Values estimated by a neural network for possibly hypothetical materials

ML-r²SCAN+rVV10 with HSE06 band edges run on monolayer BiOCl on IrO2(110) (remark: this method failed a lab check) finished: φBn = 0.3 eV
ML-r²SCAN+rVV10 run on AlCd2H2Cl4 (P-1) finished: estimated bandgap = 2.7 eV
ML-r²SCAN run on strontium ruthenium carbide (Sr3RuC4) (C2/m) finished: plasma frequency ωp = 1.3 eV
ML-HSE run on nickel iridium oxide (Ni3IrO5) (P2_1/c) finished: estimated bandgap = 1.0 eV